# Predictions of a model fitted to DFT for real and hypothetical materials

When non-crystalline HfTiZrOx (Hf:Ti:Zr = 64:21:15) is calculated with ML-r2SCAN meta-GGA (remark: a learned potential made the glass), the ε(0) is 22.
When non-crystalline Ti₀.₅₉La₀.₂₆Hf₀.₁₅Ox is calculated with ML-r2SCAN meta-GGA (remark: a learned potential made the glass), the ε(0) is 26.